In3AsP2 (Cc) by ML-evGW0 → predicted energy band gap 1.1 eV
a-Zn0.44In0.38Ge0.18Ox by ML-r2SCAN+rVV10 (remark: a learned potential made the glass) → volumetric mass density 5.9 g cm⁻³
1L-PdSe2 on a titanium carbide (100) electrode by ML-r2SCAN+rVV10 with HSE06 band edges (remark: this method failed a lab check) → electron Schottky barrier 0.9 eV
junction between Si0.875Ge0.125 and aluminum arsenide on InP(001) by ML-HSE06+SOC (remark: this method failed a lab check) → conduction-band edge of AlAs above that of Si0.875Ge0.125 0.6 eV
MgSiN2 (Pna21), Li on Mg's site, in the growth that favours it most by ML-r2SCAN with HSE06 band edges (remark: further charges may be stable) → ΔHf (EF = E_VBM + Eg/2) 0.3 eV
Sn2TeO6 (P-31m) by ML-r2SCAN+rVV10 → K0 171 GPa
Pb3Sr on a-Al2O3 by ML-r²SCAN (remark: a learned potential made the glass; this method failed a lab check) → Φm,eff 3.5 eV
Re3Pt on a-Al2O3 by ML-r²SCAN (remark: a learned potential made the glass; this method failed a lab check) → Φm,eff 4.6 eV
cubic TmIn3(100) on hexagonal ScAl3C3(0001) by ML-r2SCAN+rVV10 with HSE06 band edges (remark: this method failed a lab check; 4f levels left out) → electron Schottky barrier 0.5 eV
a-P0.5Zr0.31Ge0.19Ox by ML-r²SCAN (remark: a learned potential made the glass) → εs 8
Ba3Sr3Ge6Ir4 (Cmcm) by ML-r2SCAN+rVV10 → plasma frequency ωp 2.3 eV
rhombohedral calcium hexafluoroplatinate (01-12) on top of orthorhombic barium titanate (100), fit 2 by ML-r2SCAN+rVV10 with HSE06 band edges → valence-band edge of CaPtF6 above that of BaTiO3 -0.9 eV
CaAs4O9 (P2/c), (111) surface by an ML model of the study of adsorption in HSE06+D4 (starting from r2SCAN's structures) → OH adsorption energy (HSE06+D4) 1.6 eV
Na8SnO6 (R-3) by ML-r²SCAN → effective mass of electrons 0.4 m₀
Cs2LiVS4 (Fddd) by ML-HSE06 → predicted energy band gap 2.7 eV
amorphous Zr36Mg26Ta24Si14 oxide by ML-r²SCAN (remark: a learned potential made the glass) → εs 16